Machine-learning estimates, not calculations

{"compound": "Co(0001) [P6_3/mmc] with a WSi2(101) [I4/mmm] overlayer", "method": "estimated r2SCAN+rVV10", "work of separation (WoS) [J/m^2]": 4.3}
{"compound": "BaWO4(001) [I4_1/a] with an AlInN2(010) [Pmc2_1] [wurtzite (10-10)] overlayer", "method": "estimated r2SCAN+rVV10", "work of separation (WoS) [J/m^2]": 0.9}
{"compound": "SrSb2O6(10-11) [P-31m] with a PaN(100) [Fm-3m] overlayer", "method": "estimated r2SCAN+rVV10", "remark": "this method failed a lab check: work of separation", "work of separation (WoS) [J/m^2]": 3.2}
{"compound": "BaNbO3(100) [Pm-3m] with a LaH2(111) [Fm-3m] overlayer", "method": "estimated r2SCAN+rVV10", "work of separation (WoS) [J/m^2]": 1.5}
{"compound": "TiGe2(111) [Fddd] with an InTe(111) [Fm-3m] overlayer", "method": "estimated r2SCAN+rVV10", "work of separation (WoS) [J/m^2]": 1}
{"compound": "TeO2(101) [P4_12_12] with an AuSn4(010) [Ccce] overlayer", "method": "estimated r2SCAN+rVV10", "remark": "this method failed a lab check: work of separation", "work of separation (WoS) [J/m^2]": 0.4}
{"compound": "Cu2GeTe3(101) [Imm2] with a TaTe2(20-1) [C2/m] overlayer", "method": "estimated r2SCAN+rVV10", "work of separation (WoS) [J/m^2]": 0.5}
{"compound": "Mg(10-10) [P6_3/mmc] with a SiTe2(0001) [P-3m1] overlayer", "method": "estimated r2SCAN+rVV10", "work of separation (WoS) [J/m^2]": 1.2}